Estimated by a model fitted to DFT

Compound	Symmetry	System	Functional	Result
tetragonal strontium titanium trioxide	-	N–Sb defect pair (N_i–Sb_Sr)	ML-predicted hybrid DFT (HSE06)	complex binding energy (positive = bound) for (Sb_Sr-N_i)′ from Sb_Sr× + N_i′ 0.68 eV
hexagonal La2O3	P-3m1	Ba on La's site next to Zr on La's site	surrogate hybrid DFT (HSE06)	complex binding energy (positive = bound) for (Ba_La-Zr_La)× from Ba_La′ + Zr_La• 0.37 eV
elemental silicon-I	-	vanadium interstitial defect adjacent to substitutional P	estimated hybrid DFT (HSE06)	complex binding energy (positive = bound) for neutral pair from neutral constituents 0.51 eV
zinc-blende SiGe	F-43m	Al on Ge's site next to a vacancy of Ge, an ordered alloy	ML-predicted hybrid DFT (HSE06)	complex binding energy (positive = bound) for Fermi energy at mid-gap 0.4 eV
alpha-quartz silicon(IV) oxide	-	Fe–Sn defect pair (Fe_i–Sn_Si)	estimated hybrid DFT (HSE06)	complex binding energy (positive = bound) for Fermi energy at the valence band edge 0.35 eV
cubic BAs	F-43m	Ca on B's site next to Cd on B's site	surrogate hybrid DFT (HSE06)	complex binding energy (positive = bound) for (Ca_B-Cd_B)× from Ca_B× + Cd_B× 0.56 eV
wurtzite aluminium nitride	-	Na–P defect pair (Na_i–P_Al)	estimated hybrid DFT (HSE06)	complex binding energy (positive = bound) for (P_Al-Na_i)′ from P_Al′′ + Na_i• 2.15 eV
4H-carborundum	P6_3mc, hexagonal	N–Al defect pair (N_C–Al_Si)	surrogate hybrid DFT (HSE06)	complex binding energy (positive = bound) for neutral pair from neutral constituents 3.94 eV
o-hafnium(IV) oxide	Pca2_1, orthorhombic	W–Se defect pair (W_Hf–Se_O)	ML-hybrid DFT (HSE06)	complex binding energy (positive = bound) for (Se_O-W_Hf)× from Se_O× + W_Hf× 0.72 eV
wurtzite zinc monoxide	-	F–Cl defect pair (F_i–Cl_O)	ML-hybrid DFT (HSE06)	complex binding energy (positive = bound) for neutral pair from neutral constituents 2.69 eV
θ-aluminum(III) oxide	C2/m, monoclinic	C–B defect pair (C_O–B_Al)	ML-estimated hybrid DFT (HSE06)	complex binding energy (positive = bound) for (B_Al-C_O)× from B_Al× + C_O× 0.79 eV
wurtzite gallium mononitride	-	Cr–Si defect pair (Cr_i–Si_Ga)	ML-estimated hybrid DFT (HSE06)	complex binding energy (positive = bound) for (Si_Ga-Cr_i)••• from Si_Ga• + Cr_i•• -0.96 eV
monoclinic ZrO2	P21/c	Sc on Zr's site next to interstitial Fe	ML-hybrid DFT (HSE06)	complex binding energy (positive = bound) for (Sc_Zr-Fe_i)• from Sc_Zr′ + Fe_i•• 0.76 eV
beta-Ga2O3	C2/m	Si on Ga's site next to Y on Ga's site	ML-predicted hybrid DFT (HSE06)	complex binding energy (positive = bound) for (Si_Ga-Y_Ga)• from Si_Ga• + Y_Ga× 0.1 eV
germanium-I	-	Li–H defect pair (Li_i–H_i)	ML-estimated hybrid DFT (HSE06)	complex binding energy (positive = bound) for (H_i-Li_i)× from H_i′ + Li_i• 0.92 eV
zinc-blende gallium monoarsenide	F-43m, cubic	Hf–Al defect pair (Hf_Ga–Al_Ga)	ML-estimated hybrid DFT (HSE06)	complex binding energy (positive = bound) for (Al_Ga-Hf_Ga)• from Al_Ga× + Hf_Ga• -0.01 eV
alpha-quartz GeO2	P3121	Cl on O's site next to Ti on Ge's site	ML-hybrid DFT (HSE06)	complex binding energy (positive = bound) for neutral pair from neutral constituents 0.25 eV
zinc-blende boron nitride	-	Na–Ni defect pair (Na_i–Ni_B)	ML-predicted hybrid DFT (HSE06)	complex binding energy (positive = bound) for (Ni_B-Na_i)′′ from Ni_B′′′ + Na_i• 3.37 eV
CuAu-I ordered InGaAs2	P-4m2	C on As's site next to Se on As's site, an ordered alloy	ML-estimated hybrid DFT (HSE06)	complex binding energy (positive = bound) for neutral pair from neutral constituents 0.92 eV
anatase (titanium(IV) oxide)	-	Si–B defect pair (Si_Ti–B_Ti)	surrogate hybrid DFT (HSE06)	complex binding energy (positive = bound) for (B_Ti-Si_Ti)′ from B_Ti′ + Si_Ti× 0.36 eV
2H-moly disulfide	P6_3/mmc, hexagonal	Mn–P defect pair (Mn_i–P_Mo)	ML-predicted hybrid DFT (HSE06)	complex binding energy (positive = bound) for Fermi energy at the valence band edge 1.19 eV
cubic aluminium arsenide	-	Te–Mo defect pair (Te_As–Mo_Al)	ML-predicted hybrid DFT (HSE06)	complex binding energy (positive = bound) for neutral pair from neutral constituents 1.11 eV
zircon-type hafnium(IV) silicate	-	H–Sr defect pair (H_i–Sr_Si)	ML-hybrid DFT (HSE06)	complex binding energy (positive = bound) for (Sr_Si-H_i)••• from Sr_Si•• + H_i• 0.24 eV
InGaZnO4	P2/m	Hf on In's site next to interstitial Mn, an ordered alloy	estimated hybrid DFT (HSE06)	complex binding energy (positive = bound) for Fermi energy at mid-gap -0.62 eV